## HfSi2(021) contact on MgSiN2(120)
ML-r2SCAN+rVV10 with HSE06 band edges results
remark: this method failed a lab check
barrier height ΦBn: 2.77 eV

## a-SiO2/a-HfO2 heterostructure with a ternary oxide interlayer of 75 cation% Al and 25 cation% Tm
ML-r2SCAN results
remark: a learned potential made the glass; this method failed a lab check; the HfO2 is largely crystalline
change in threshold voltage: 0.025 V

## K4HgCdTe2 (space group R-3m)
ML-r2SCAN+rVV10 results
estimated energy band gap: 1.84 eV

## LaPd10 (space group C2/m)
ML-r2SCAN results
estimated energy band gap: 0.00 eV

## monolayer BiOI on ZrC(100)
ML-r2SCAN+rVV10 with HSE06 band edges results
remark: this method failed a lab check
barrier height ΦBn: -0.48 eV

## orthorhombic Cd3SbSe3 (space group Pnma, no. 62)
an ML model of an optimally tuned hybrid with spin-orbit coupling results
estimated energy band gap: 1.39 eV

## hexagonal MgRbF3 (space group P63/mmc, no. 194), T = 300 K
ML-r2SCAN results
lattice thermal conductivity κl in the absence of isotopic disorder: 4.7 W/m-K

## SnF4(001) deposited on Cu2ZnSnS4(100)
ML-r2SCAN+rVV10 results
remark: this method failed a lab check
work of separation: 0.41 J/m2